Estimates, from a fitted model

# ML-estimated band gap [electron volts]; ML-estimated highest phonon frequency [cm-1]; ML-estimated bulk modulus B [GPa]; ML-estimated static dielectric constant ε_s
europium bismuth sulfide EuBi4S7 = 0.85 282 44.6 53
LiCr3Sn2O6 = 1.70 651 121 13.8
ordered Zn0.125Hg0.875O (No. 186) = 2.09 648 64 11.0
BO2 = 6.29 1678 15.8 2.86
cobalt nickel titanium oxide Co0.89Ni0.11TiO3 (No. 148) = 2.21 716 182 22.4
CsSnSiO3F = 4.31 1016 31.3 9.9
Zn2GeS4 (No. 82) = 3.22 388 49.9 8.9
MgNb2Ag0.01Pb3O8.99 = 3.46 811 101 111
Te2As2O9 = 3.93 896 47.9 11.8
yttrium manganese indium telluride Y3MnInTe7 = 0.81 215 40.7 18.4
cesium barium niobium selenide Cs2BaNb2Se11 = 1.51 321 17.7 11.2
strontium lead palladium oxide SrPb2PdO5 = 1.24 593 105 24.4
NaYbZnTe3 = 1.26 190 28.6 14.1
AgBr0.95Cl0.05 = 2.61 103 39.1 12.1
Sm4S0.05Se2.95O4 = 1.89 486 88 20.1
Pt(ClO)2 = 1.63 780 35.3 6.1
Lu2MnNiS6 = 0.79 353 68 17.5
Mn2PAgSe4 = 2.04 398 44.3 11.5
Cu0.55Ag0.4InTe1.8Se0.2 = 0.87 193 40.7 12.2
KGaP4S12 = 3.00 610 16.3 7.3
Te0.75Se0.25O3 (No. 167) = 3.05 877 93 13.8
calcium cobalt tungsten oxide CaCoW3O8 = 1.11 786 169 14.6
Ca0.9Ge0.1Ce2S4 (No. 220) = 2.12 323 71 18.9
Cs0.1Rb0.9GeSe3 = 1.95 319 14.9 8.9
AgY0.4Dy0.6SiS4 = 2.84 540 57 12.3
NdGa0.75Fe0.25O3 = 2.56 700 184 22.5
Cu2Zn0.52Mg0.48SnTe4 = 0.82 254 47.1 13.2
AsP0.95Si0.05Pt = 0.54 449 214 22.9
K2AlZn2In3Sb6 = 0.65 270 30.6 18.5
EuTmO3 = 3.89 592 150 19.1
TbPS (Pnma) = 1.32 378 96 18.5
Ag2ZnGe0.3Sn0.7S4 = 2.08 382 56 9.0